ML-r2SCAN predicts that monoclinic barium dibromide (BaBr2) (space group C2/c) (remark: without LO-TO splitting) has a highest Γ-point phonon frequency of 134 cm-1.
ML-HSEsol gives monoclinic MnSn7Sb16O32 (space group P21) (remark: without LO-TO splitting) a highest Γ-point phonon frequency of 757 cm-1.
ML-r2SCAN predicts that Rb2Cu(SO4)Cl2 (space group Pnma) (remark: without LO-TO splitting) has a highest Γ-point phonon frequency of 1224 cm-1.
ML-r2SCAN gives trigonal ScGaTeO6 (space group P-31c) (remark: without LO-TO splitting) a highest Γ-point phonon frequency of 751 cm-1.
ML-r2SCAN+rVV10 gives monoclinic Sr2CaSi4Se9 (space group P21) (remark: without LO-TO splitting) a highest Γ-point phonon frequency of 527 cm-1.
ML-PBEsol+U predicts that tetragonal Mg2ZnMnO4 (space group I-42m) (remark: without LO-TO splitting) has a highest Γ-point phonon frequency of 551 cm-1.
ML-r2SCAN+U+rVV10 predicts that Co5Ni16As4C10O20 (space group P-1) (remark: without LO-TO splitting) has a highest Γ-point phonon frequency of 1658 cm-1.
ML-r2SCANh predicts that Mg2LaTaO6 (space group Pc) (remark: without LO-TO splitting) has a highest Γ-point phonon frequency of 792 cm-1.
ML-r2SCAN gives Li2SiSe3 (space group Imm2) (remark: without LO-TO splitting) a highest Γ-point phonon frequency of 483 cm-1.
ML-r2SCAN+rVV10 gives trigonal Sc7U7Fe4Te4 (space group P3) (remark: without LO-TO splitting) a highest Γ-point phonon frequency of 257 cm-1.
ML-r2SCAN gives monoclinic YTaF8 (space group C2/c) (remark: without LO-TO splitting) a highest Γ-point phonon frequency of 701 cm-1.
ML-PBEsol gives monoclinic rubidium niobate (RbNbO3) (space group Pc) (remark: without LO-TO splitting) a highest Γ-point phonon frequency of 852 cm-1.
ML-r2SCAN+rVV10 predicts that Ba2CaGa2As4 (space group C2/m) (remark: without LO-TO splitting) has a highest Γ-point phonon frequency of 263 cm-1.
ML-r2SCAN predicts that orthorhombic potassium iodate (KIO3) (space group Pmn21) (remark: without LO-TO splitting) has a highest Γ-point phonon frequency of 802 cm-1.
ML-r2SCAN+U gives HfP4O12 (space group C2/m) (remark: without LO-TO splitting) a highest Γ-point phonon frequency of 1387 cm-1.
ML-r2SCAN+rVV10 predicts that rhombohedral Ca3Al4Ga2Te12 (space group R-3m) (remark: without LO-TO splitting) has a highest Γ-point phonon frequency of 377 cm-1.